According to ML-r2SCAN, Co4 Ge9 In6 La10 in P-31m has a hydrostatic bulk modulus of 67 GPa.
According to ML-r2SCAN, Cr7S12 in P-1 has a hydrostatic bulk modulus of 59 GPa.
At the ML-r2SCAN level, Mg2 Mn1 Zr1 in P4/mmm shows a hydrostatic bulk modulus of 60 GPa.
At the ML-r2SCAN+U level, Ba18 Cr3 O36 Ru4 Sb2 in Pmc2_1 shows a hydrostatic bulk modulus of 92 GPa.
At the ML-r2SCAN level, La1 Mn2 P1 Si1 in I4mm shows a hydrostatic bulk modulus of 80 GPa.
At the ML-r2SCAN level, Mo1 Ru1 Ta1 V1 in P4mm shows a hydrostatic bulk modulus of 257 GPa.
At the ML-r2SCAN level, Be1 Ru4 Si3 in I4/mmm shows a hydrostatic bulk modulus of 273 GPa.
According to ML-r2SCAN, F11 Li1 Nb2 in P2_1/c has a hydrostatic bulk modulus of 19 GPa.